Machine-learning estimates, not calculations

Q: What does surrogate r2SCAN+rVV10 give for the monoclinic SrAl₄O₇ (100)/orthorhombic BeSiN₂ (100) interface?
A: The separation work is 1.8 J/m^2.

Task: estimate the surrogate r2SCAN+rVV10 result for the hexagonal Hf₅Ge₃ (0001)/hexagonal Ti₂AlN (0001) interface.
Answer: separation work 4.13 J/m^2

Task: estimate the surrogate r2SCAN+rVV10 result for the hexagonal CuS (0001)/tetragonal CaO₂ (001) interface (remark: this method failed a lab check: work of separation).
Answer: separation work 0.72 J/m^2

Q: What does surrogate r2SCAN+rVV10 give for the orthorhombic InS (100)/orthorhombic CsPbBr₃ (010) interface?
A: The separation work is 0.24 J/m^2.

Q: What does surrogate r2SCAN+rVV10 give for the cubic YB₆ (110)/cubic Nb (100) interface?
A: The separation work is 4.53 J/m^2.

Q: What does surrogate r2SCAN+rVV10 give for the cubic ZrN (100)/orthorhombic CrB (111) interface?
A: The separation work is 2.8 J/m^2.

Q: What does surrogate r2SCAN+rVV10 give for P63/mmc Cd(0001) on R-3m Ti8C5(0001)?
A: The separation work is 3.19 J/m^2.

Task: estimate the surrogate r2SCAN+rVV10 result for the tetragonal Pt₂Si (101)/W (100) (Pm3̄n) interface.
Answer: separation work 4.26 J/m^2